Machine-learning estimates for possibly hypothetical materials (not first-principles results).

Calculations on Cr on Y's site in LiYMo2O8 (space group P-1) with an ML model of the study of a defect (r²SCAN, against HSE06's band edges) (remark: further charges may be stable) yield a ΔH_f of the defect at E_F = E_VBM + E_g/2 in its most favorable growth limit of 1.43 eV.